Estimates, from a fitted model

For each compound: ML-estimated enthalpy of formation [eV/at.]; ML-estimated Debye temperature [kelvin]; ML-estimated average atomic volume [Å³ per atom]; ML-estimated thermal conductivity κ [W/(cm K)]
Cu8SnS6, -0.31 269 16.79 0.010
K2V2Se5F2 (C2/c), -1.47 175 23.7 0.008
CdBr2(H2O)2, -1.04 203 15.10 0.012
Na2NdFe2BO7, -2.41 439 11.81 0.029
Sn0.75Hf5.25O, -1.03 210 19.01 0.061
SbSrIO2, -2.04 203 22.4 0.012
Zn0.98Fe0.02O, -1.80 422 12.04 0.24
strontium pyroarsenate, -2.39 373 14.86 0.022